Crystal & Space group & Functional & Cohesive energy [eV atom⁻¹] \\
\hline
Co$_5$Si & P$\bar{3}$m1 & ML-r2SCAN & 4.9 \\
Zn$_6$Au$_6$La & Immm & ML-r2SCAN & 2.9 \\
AlPtTc & P$\bar{6}$2m & ML-r2SCAN & 5.8 \\
MgIn4P4Te & R3m & ML-r2SCAN+rVV10 & 3.4 \\
Ga$_2$Al$_3$Ge$_2$ & P$\bar{6}$2m & ML-r2SCAN+rVV10 & 3.5 \\
Al$_5$Sb$_4$Te & Immm & ML-r2SCAN+rVV10 & 3.4 \\
Ni$_8$ZrYB$_2$ & P6/mmm & ML-r2SCAN & 5.4 \\
MgBa$_2$B$_2$S$_6$ & R$\bar{3}$m & ML-r2SCAN+rVV10 & 4.9 \\
RbLiZn10Al2 & I4/m & ML-r2SCAN+rVV10 & 2.0 \\
sodium hexafluoroantimonate & Ia$\bar{3}$ & ML-r2SCAN & 3.8 \\
ScAs$_{27}$Si$_{26}$ & Pm$\bar{3}$m & ML-r2SCAN & 3.8 \\
Ga$_3$NiBa & Pmn2$_1$ & ML-r2SCAN+rVV10 & 3.7 \\